These notes report only estimates from a machine-learned model of what the named methods would give, not calculations or measurements. Some random noise has been added.

Method: ML-estimated HSE06; property: stepwise interstitial binding energy; structure: one Fe atom in an interstitial position bound to the Sn3V cluster in Ge (remark: all defects neutral); value: about 1.89 eV.
The value we adopt for the ML-estimated HSE06 trapping energy (energy released when the neutral cluster binds one more neutral interstitial) of vanadium at an interstitial site trapped by a cluster of four Te substituted next to a vacancy in germanium is about 1.0 eV.
The table lists the ML-estimated HSE06 pairing energy (isolated neutral defects minus neutral pair, positive if bound) for the 1NN complex of Ge substituting for Si with Bi at a site normally held by Si in silicon as about 0.9 eV.
The predicted attachment energy (one extra neutral interstitial joining a neutral cluster, positive if bound) for the Ni_i defect trapped by a dopant-vacancy complex of composition Be3V in germanium, using ML-estimated HSE06, is 1.2 eV.
In the case of the Al interstitial immediately neighbouring Pt at a site normally held by Ge in germanium (remark: all defects neutral), the defect-defect binding energy from ML-estimated HSE06 is 2.5 eV.
Applied to the 1NN complex of the Cd_Si substitutional defect with the Bi_Si substitutional defect in SiGe, ordered as zinc blende (the real alloy is random), ML-estimated HSE06 gives the neutral-state binding energy as 1.09 eV.
Within the ML-estimated HSE06 approximation, the pairwise binding energy for interstitial Mo with interstitial Fe as its nearest neighbour in Ge (remark: all defects neutral) takes the value 1.3 eV.
Our ML-estimated HSE06 estimate of the pair binding energy (neutral charge states, negative if unbound) for the first-neighbour pair formed by a single Be atom replacing Ge and the Br-on-Ge substitution in SiGe (F-43m) is about 1.5 eV.
[ML-estimated HSE06] The stepwise interstitial binding energy for the complex formed when an interstitial Ta atom joins a vacant site bordered by three Ga in substitutional positions in Ge (Fd-3m) (remark: all defects neutral) is 2.76 eV.
What does ML-estimated HSE06 give for the trapping energy (energy released when the neutral cluster binds one more neutral interstitial) of the defect in germanium made by adding the Ta interstitial to the vacancy-dopant cluster BiV? 2.7 eV.
The table lists the ML-estimated HSE06 defect-pair binding energy for the nearest-neighbour pair of the Mn_Ge substitutional defect and the Zn interstitial in germanium (remark: all defects neutral) as 2.4 eV.
As for Ge with an extra Ta atom between lattice sites sitting right next to substitutional C, the complex binding energy (sum of the two neutral formation energies minus that of the neutral pair) with ML-estimated HSE06 comes out at 1.1 eV.
